| Compound | Theory | Grain boundary segregation free energy [eV] |
|---|---|---|
| Rh alloyed with V (T = 400 K) | ML-r²SCAN | -0.14 |
| Au alloyed with Ni (T = 650 K) | ML-r²SCAN | -0.17 |
| C in Co at 400 K | ML-r²SCAN | -0.69 |
| Al alloyed with H (T = 750 K) | ML-r²SCAN | -0.18 |
| Cu alloyed with Sc (T = 550 K) | ML-r²SCAN | -0.83 |
| Rh alloyed with Ru (T = 800 K) | ML-r²SCAN | -0.10 |
| Be in Cu at 800 K | ML-r²SCAN | -0.40 |
| Sr in Mo at 900 K | ML-r²SCAN | -2.20 |
| Na in Au at 800 K | ML-r²SCAN | -0.22 |
| Cu alloyed with Au (T = 700 K) | ML-r²SCAN | -0.32 |
| Zr solute in hcp Co at 550 K | ML-r²SCAN | -0.90 |
| Pd in Ru at 600 K | ML-r²SCAN | -0.38 |